Estimates for ideal, clean interfaces

Bi$_{2}$O$_{3}$(−101) (bismite type)/Pt(001) interface; ML-estimated r2SCAN+rVV10 (remark: this method failed a lab check: a work of adhesion's change between two substrates); interfacial work of separation 1.29 J m-2